Estimated by a model fitted to DFT

[ML-predicted HSE06] beta-Si3N4 in P63/m, Se_N-As_Si complex (remark: shallow levels aren't counted): transition level above valence band (-2/-4) = 5.74 eV
[ML-HSE06] m-HfO2, H_i-Na_Hf complex (remark: shallow levels aren't counted): transition level above valence band (-2/-4) = 4.88 eV
[ML-predicted HSE06] theta-Al2O3 in C2/m, Sr on Al's site next to a vacancy of Al (remark: shallow levels aren't counted): transition level above valence band (-1/-2) = 1.96 eV
[estimated HSE06] 4H-SiC in P63mc, Cl_C-Ba_Si complex (remark: shallow levels aren't counted): transition level above valence band (+3/+2) = 0.19 eV
[ML-predicted HSE06] HfZrO4 in Pc, Li on Zr's site next to a vacancy of Hf, an ordered alloy (remark: shallow levels aren't counted): transition level above valence band (0/-1) = 1.1 eV
[ML-estimated HSE06] wurtzite GaN, Fe_i-Na_Ga complex (remark: shallow levels aren't counted): transition level above valence band (+2/+1) = 0.2 eV
[ML-HSE06] alpha-quartz SiO2, Fe_i-F_O complex (remark: shallow levels aren't counted): transition level above valence band (+1/0) = 4.98 eV
[estimated HSE06] cubic diamond (C), Ni_i-H_i complex (remark: shallow levels aren't counted): transition level above valence band (+1/0) = 2.03 eV